Calculated results with some random noise added

ordered Hf₀.₅Zr₀.₅O₂ in Pc, C–Y defect pair (CO–YHf), an ordered alloy by approximate HSE → binding energy of the complex (> 0 is attractive) for C(O)⁰ + Y(Hf)⁻ -> (C(O)–Y(Hf))⁻ 0.2 eV
monoclinic hafnium(IV) oxide, F–Lu defect pair (FO–LuHf) by approximate HSE → binding energy of the complex (> 0 is attractive) for F(O)⁰ + Lu(Hf)⁻ -> (F(O)–Lu(Hf))⁻ 0.36 eV
low quartz (silicon(IV) oxide), Hf–Hf defect pair (HfSi–HfSi) by approximate HSE → binding energy of the complex (> 0 is attractive) for EF at the VBM 0.03 eV
diamond cubic elemental silicon, Bi–C defect pair (BiSi–CSi) by approximate HSE → binding energy of the complex (> 0 is attractive) for Bi(Si)⁰ + C(Si)⁰ -> (Bi(Si)–C(Si))⁰ -0.03 eV